Surrogate-model predictions

Within surrogate r²SCAN+rVV10, rhombohedral CaSnF6 (01-12) covered by hexagonal WB2 (0001) (remark: this method failed a lab check: work of separation) is found to have a work of separation of 2.12 J m-2.

Within surrogate r²SCAN+rVV10, cubic KCl (100) covered by hcp Er (10-10) (remark: this method failed a lab check: work of separation) is found to have a work of separation of 0.35 J m-2.

P6/mmm TaB2(10-12) on P63mc CuI(11-20) was studied in surrogate r²SCAN+rVV10 (remark: this method failed a lab check: work of separation), where its work of separation equals 1.57 J m-2.

P63/mmc Ta2GaC(0001) on Fd-3m MgCu2(110) was studied in surrogate r²SCAN+rVV10, where its work of separation equals 3.93 J m-2.

cubic SrSe (100) covered by cubic Co2MnGa (110) was studied in surrogate r²SCAN+rVV10 (remark: this method failed a lab check: work of separation), where its work of separation equals 0.96 J m-2.

cubic Xe (110) covered by C40 NbGe2 (0001) was studied in surrogate r²SCAN+rVV10 (remark: this method failed a lab check: work of separation), where its work of separation equals 0.26 J m-2.

Within surrogate r²SCAN+rVV10, orthorhombic GeS (100) covered by monoclinic MgV2O6 (10-1) is found to have a work of separation of 0.51 J m-2.

Within surrogate r²SCAN+rVV10, tetragonal Pd4S (110) covered by C49 ZrSi2 (001) is found to have a work of separation of 4.11 J m-2.

Within surrogate r²SCAN+rVV10, rhombohedral PdCoO2 (01-12) covered by orthorhombic CrB (111) is found to have a work of separation of 2.78 J m-2.

Within surrogate r²SCAN+rVV10, P42/mnm GeO2(100) on I-42d CdSnAs2(110) is found to have a work of separation of 0.69 J m-2.

Within surrogate r²SCAN+rVV10, the CaMoO4 (112)–Cd (0001) interface (remark: this method failed a lab check: a work of adhesion's change between two substrates) is found to have a work of separation of 0.4 J m-2.

Within surrogate r²SCAN+rVV10, aragonite-type NdBO3 (100) covered by monoclinic CuAl (10-1) (remark: this method failed a lab check: work of separation) is found to have a work of separation of 1.39 J m-2.